Estimated by a model fitted to DFT

Formula & Space group & Case & Method & Remark & Result \\
\hline
HfO2 & Pca21 & Si_O substitution beside Mn in place of one Hf atom & ML-estimated HSE06 & shallow levels aren't counted & energy of the -4/-5 transition below the conduction band bottom 0.75 eV \\
fluorite CaF2 & - & Y at a site normally held by Ca and the V_Ca defect side by side & ML-HSE06 & shallow levels aren't counted & charge transition level (0/-1) below the conduction band minimum 7.94 eV \\
wurtzite GaN & P63mc & Si_Ga-Cr_i complex & ML-estimated HSE06 & shallow levels aren't counted & transition level below conduction band (+3/+2) 2.11 eV \\
m-ZrO2 & - & first-neighbour pair formed by substitutional Cu on the Zr site and Be on the Zr sublattice & estimated HSE06 & shallow levels aren't counted & +2/+1 thermodynamic level below the CBM 4.84 eV \\
α-quartz SiO2 & - & nearest-neighbor pair of an As atom occupying a Si site and As at an O site & ML-predicted HSE06 & shallow levels aren't counted & distance of the 0/-2 level below the conduction band 1.87 eV \\
periclase (MgO) & - & nearest-neighbour configuration of one Co atom in an interstitial position and an interstitial Cr atom & estimated HSE06 & shallow levels aren't counted & depth of the +4/+3 level below the CBM 4.32 eV \\
4H-SiC & - & P_C substitution next to a vacant C site & surrogate HSE06 & shallow levels aren't counted & 0/-1 transition level relative to the CBM (downward) 0.91 eV \\
theta-Al2O3 & - & Re on Al's site next to Zn on Al's site & ML-predicted HSE06 & shallow levels aren't counted & depth of the -1/-2 level below the CBM 0.55 eV \\
wurtzite AlN & - & Sn_Al-W_Al pair & surrogate HSE06 & shallow levels aren't counted & +1/0 transition level relative to the CBM (downward) 1.7 eV \\
tetragonal SrTiO3 & - & As on Sr's site next to interstitial Cr & ML-estimated HSE06 & shallow levels aren't counted & 0/-1 thermodynamic level below the CBM 0.32 eV \\
beta-Ga2O3 & - & B on Ga's site next to interstitial Li & surrogate HSE06 & shallow levels aren't counted & charge transition level (+2/+1) below the conduction band minimum 3.94 eV \\
β-Si3N4 & - & B on the Si sublattice in the first coordination shell of one Ga atom in place of a host Si atom & ML-predicted HSE06 & shallow levels aren't counted & E_C − ε(0/-1) 4.9 eV \\
diamond cubic Si & Fd-3m & F on Si's site next to interstitial Fe & ML-estimated HSE06 & shallow levels aren't counted & energy of the +2/+1 transition below the conduction band bottom 1 eV \\
sphalerite-type CdTe & - & one Ag atom in place of a host Cd atom next to P at a site normally held by Te & surrogate HSE06 & shallow levels aren't counted & distance of the -1/-2 level below the conduction band 0.92 eV \\
germanium & - & P substituting for Ge paired with Te on the Ge site & ML-estimated HSE06 & shallow levels aren't counted & transition level below conduction band (+2/+1) 0.6 eV \\
rhombohedral LaAlO3 & - & Na on the Al site paired with Re at a La site & estimated HSE06 & shallow levels aren't counted & energy of the -1/-2 transition below the conduction band bottom 1.27 eV \\
cubic BN & - & complex of a Cl interstitial and a Co interstitial & estimated HSE06 & shallow levels aren't counted & +1/0 transition level relative to the CBM (downward) 2.32 eV \\
zinc-blende AlAs & - & Mo replacing an Al atom paired with the Al vacancy & ML-HSE06 & shallow levels aren't counted & depth of the 0/-1 level below the CBM 1.31 eV \\
hexagonal La2O3 & P-3m1 & complex of one Be atom in an interstitial position and B at a site normally held by La at nearest-neighbour separation & estimated HSE06 & shallow levels aren't counted & transition level below conduction band (-2/-3) 0.21 eV \\
zinc-blende InP & - & one C atom in place of a host P atom as a nearest neighbour of Na on the In sublattice & ML-predicted HSE06 & shallow levels aren't counted & transition level below conduction band (+3/+1) 1.33 eV \\
zinc-blende ZnSe & - & Ti on Zn's site next to interstitial Na & ML-HSE06 & shallow levels aren't counted & charge transition level (+3/+2) below the conduction band minimum 1.89 eV \\
HfZrO4 & Pc & Fe interstitial as a nearest neighbour of the Ti_Hf substitutional defect, an ordered alloy & ML-HSE06 & shallow levels aren't counted & depth of the -1/-2 level below the CBM 0.64 eV \\
diamond (C) & - & one F atom in an interstitial position immediately neighbouring Al substituting for C & estimated HSE06 & shallow levels aren't counted & distance of the 0/-1 level below the conduction band 3.62 eV \\
rutile GeO2 & - & complex of Cl replacing an O atom and a Ga atom occupying an O site & estimated HSE06 & shallow levels aren't counted & transition level below conduction band (+1/0) 1.41 eV \\